{"compound": "Fddd TiGe2(111) on P63/mmc V2AlC(0001)", "method": "ML-r2SCAN+rVV10", "remark": "this method failed a lab check", "work of separation [J/m²]": 3.89}
{"compound": "V (110)/thortveitite-type Sc2Si2O7 (110)", "method": "ML-r2SCAN+rVV10", "remark": "this method failed a lab check", "work of separation [J/m²]": 1.94}
{"compound": "amorphous Ni46Ta33W6Fe15", "method": "ML-r²SCAN", "remark": "a learned potential made the glass", "formation energy [eV/atom]": 0.02}
{"compound": "Pnma Cd2GeAs4(100) on F-43m AlAs(110)", "method": "ML-r2SCAN+rVV10", "remark": "this method failed a lab check", "work of separation [J/m²]": 0.85}
{"compound": "BiAg3O3", "space_group": "I4_1", "system": "temperature: 300", "method": "ML-r²SCAN", "mean lattice thermal conductivity with one isotope of each element at 300 K by the Boltzmann equation in r2SCAN [W/(m K)]": 1.06}
{"compound": "Si4H14F6N2O6P2U2", "space_group": "P2_1/c", "method": "ML-r2SCAN+rVV10", "shear modulus [GPa]": 16.8}
{"compound": "In4Sb2S9", "space_group": "Immm", "method": "ML-r²SCAN", "estimated band gap [eV]": 1.12}
{"compound": "amorphous Ti0.63Bi0.37Ox", "method": "ML-r2SCAN+rVV10", "remark": "a learned potential made the glass", "formation energy [eV/atom]": -2.68}
{"compound": "AuPt5Si", "space_group": "P4/mmm", "method": "ML-HSE06", "estimated band gap [eV]": 0.00}
{"compound": "AlPd2Ir2NiTi3", "space_group": "Amm2", "method": "ML-r²SCAN", "plasma frequency [eV]": 2.36}
{"compound": "K2Ag2AsPI10", "space_group": "P-1", "method": "ML-r2SCAN+rVV10", "estimated band gap [eV]": 1.37}
{"compound": "ZrAsInSn", "space_group": "R3m", "method": "ML-r²SCAN", "formation energy [eV/atom]": -0.46}